Surrogate-model predictions:

Zr₃Ir deposited on In₂AsP(001) was studied in ML-r²SCAN with HSE06 band edges (remark: this method failed a lab check), where its barrier height Φ_Bn equals -0.13 eV.

Within ML-r²SCAN with HSE06 band edges, NiSi₂ deposited on SiGe(110) (remark: this method failed a lab check) is found to have a barrier height Φ_Bn of 0.66 eV.

Ni deposited on AlN(0001) was studied in ML-r²SCAN with HSE06 band edges (remark: this method failed a lab check), where its barrier height Φ_Bn equals 3.12 eV.

Ti₃Rh₅ deposited on In₂AsP(001) was studied in ML-r²SCAN with HSE06 band edges (remark: this method failed a lab check), where its barrier height Φ_Bn equals 0.01 eV.

Within ML-r²SCAN with HSE06 band edges, Zr2Cu on ZnO(10-10) (remark: this method failed a lab check) is found to have a barrier height Φ_Bn of -0.24 eV.

Within ML-r²SCAN with HSE06 band edges, Pd₂B deposited on ZnO(000-1) (remark: this method failed a lab check) is found to have a barrier height Φ_Bn of 0.22 eV.

Within ML-r²SCAN with HSE06 band edges, YPt₂ deposited on F-terminated diamond(100) (remark: this method failed a lab check) is found to have a barrier height Φ_Bn of 0.56 eV.

Within ML-r²SCAN with HSE06 band edges, Rh on AlN(000-1) (remark: this method failed a lab check) is found to have a barrier height Φ_Bn of 3.23 eV.

CaSi deposited on AlN(0001) was studied in ML-r²SCAN with HSE06 band edges (remark: this method failed a lab check), where its barrier height Φ_Bn equals 1.58 eV.

Within ML-r²SCAN with HSE06 band edges, ScPd2Ga on Si(001), with segregated Ca (remark: this method failed a lab check) is found to have a barrier height Φ_Bn of 0.31 eV.

HfW2 on GaN(000-1) was studied in ML-r²SCAN with HSE06 band edges (remark: this method failed a lab check), where its barrier height Φ_Bn equals 0.52 eV.

ReSi deposited on AlGaN₂(000-1) was studied in ML-r²SCAN with HSE06 band edges (remark: this method failed a lab check), where its barrier height Φ_Bn equals 0.69 eV.

Within ML-r²SCAN with HSE06 band edges, Y₅Si₃ deposited on GaN(000-1) (remark: this method failed a lab check) is found to have a barrier height Φ_Bn of 0.75 eV.

Within ML-r²SCAN with HSE06 band edges, ScIn₃ deposited on InAlP₂(110) (remark: this method failed a lab check) is found to have a barrier height Φ_Bn of 0.93 eV.

Within ML-r²SCAN with HSE06 band edges, Ni3Si on O-terminated diamond(001) (remark: this method failed a lab check) is found to have a barrier height Φ_Bn of 3.31 eV.

MoAl₅ deposited on N-terminated diamond(110) was studied in ML-r²SCAN with HSE06 band edges (remark: this method failed a lab check), where its barrier height Φ_Bn equals 2.49 eV.

HfPt₃ deposited on GaAs(110) was studied in ML-r²SCAN with HSE06 band edges (remark: this method failed a lab check), where its barrier height Φ_Bn equals 0.59 eV.

Within ML-r²SCAN with HSE06 band edges, HfGa3 on AlSb(110) (remark: this method failed a lab check) is found to have a barrier height Φ_Bn of 0.95 eV.

MoIr deposited on GaN(0001) was studied in ML-r²SCAN with HSE06 band edges (remark: this method failed a lab check), where its barrier height Φ_Bn equals 1.56 eV.

La₃In deposited on InAlAs₂(001) was studied in ML-r²SCAN with HSE06 band edges (remark: this method failed a lab check), where its barrier height Φ_Bn equals 0.06 eV.

Nb3Rh on Si(111), with segregated Sc was studied in ML-r²SCAN with HSE06 band edges (remark: this method failed a lab check), where its barrier height Φ_Bn equals 0.35 eV.

Within ML-r²SCAN with HSE06 band edges, Pt₇Cu deposited on 4H-SiC(0001) (remark: this method failed a lab check) is found to have a barrier height Φ_Bn of 1.97 eV.

Within ML-r²SCAN with HSE06 band edges, Be₅Au deposited on InAs(110) (remark: this method failed a lab check) is found to have a barrier height Φ_Bn of -0.56 eV.

IrSn deposited on GaN(10-10) was studied in ML-r²SCAN with HSE06 band edges (remark: this method failed a lab check), where its barrier height Φ_Bn equals 1.33 eV.